Estimates for ideal, clean interfaces

crystal	theory	remark	work of separation [J/m²]
Zr(0001)/YPt2(100) junction	ML-r2SCAN+rVV10	-	3.83
TiAl(101) on ZrC(110) (rock salt structure)	ML-r2SCAN+rVV10	this method has passed no lab check, and failed one on pairs that react	3.91
Ti3AlC(111)/TaN(10-10) (P-62m) junction	ML-r2SCAN+rVV10	-	5.85
Cu(110)/CaPtF6(01-12) junction	ML-r2SCAN+rVV10	this method failed a lab check: work of separation	1.08
BaMoO3(110)/Nb2O5(001) junction	ML-r2SCAN+rVV10	this method failed a lab check: work of separation	1.6
Mg(10-11)/PtSi(011) junction	ML-r2SCAN+rVV10	-	2.12
RbDyO2(0001)/SrCO3(001) junction	ML-r2SCAN+rVV10	-	0.57
Cs2S3(110)/LiRhO2(0001) junction	ML-r2SCAN+rVV10	-	0.57
Ca2Ta2O7(110)/Na2O(110) junction	ML-r2SCAN+rVV10	-	1.28
Nb2GaC(0001)/BaS(100) junction	ML-r2SCAN+rVV10	this method failed a lab check: work of separation	1.37
HfTe2(0001)/LaZn(111) junction	ML-r2SCAN+rVV10	-	1.2
P63/mmc PtSn(10-10) on I4/mcm W2B(211)	ML-r2SCAN+rVV10	-	2.66